Sr2Rh3Ir (R-3m) by ML-r2SCAN -> shear modulus 49 GPa
Co5IrGa6 intermetallic (Cmmm) by ML-r2SCAN -> shear modulus 88 GPa
rhenium oxide Re2O7 (P2_12_12_1) by ML-r²SCAN+rVV10 -> shear modulus 13.8 GPa
SiVP2O7 (I4_1/a) by ML-r²SCAN+U -> shear modulus 45.6 GPa